Rough figures, taken from calculations and perturbed at random

compound; system; method; remark; result
θ-Al2O3; N at a site normally held by O next to the Si-on-Al substitution; approximate HSE06; -; +2/+1 charge-state transition energy above the VBM -0.11 eV
3C-SiC; vacancy left by a missing Si atom as a nearest neighbour of C substituting for Si; approximate HSE06; "C_Si–v_Si(+1) can rearrange into a lower defect; C_Si–v_Si can rearrange into a lower defect"; ε(+1/0) − E_V 0.1 eV